Within ML-r²SCAN and r²SCAN+rVV10, SbSe2 in C2/m is found to have a birefringence Δn of 1.203.

La2SeS2 in P21/c, monoclinic was studied in ML-r²SCAN and r²SCAN+rVV10, where its birefringence Δn equals 0.061.

Within ML-r²SCAN and r²SCAN+rVV10, MgSiAsP in Cc, monoclinic is found to have a birefringence Δn of 0.071.

Within ML-HSE06 hybrid DFT, Ba2Bi4Te9S2 in P41212 is found to have a birefringence Δn of 0.583.

Within ML-HSE06 hybrid DFT, Mn6Cr5B2O18 in Pnma, orthorhombic is found to have a birefringence Δn of 0.072.

silver gallium aluminum sulfide (Ag3Ga2AlS6) in I-4, tetragonal was studied in ML-HSE06 hybrid DFT, where its birefringence Δn equals 0.045.

Within ML-HSE06 hybrid DFT, PF3 in P-3c1 is found to have a birefringence Δn of 0.087.

Within ML-HSE06 hybrid DFT, niobium aluminum oxide (NbAlO4) in Pnna, orthorhombic is found to have a birefringence Δn of 0.105.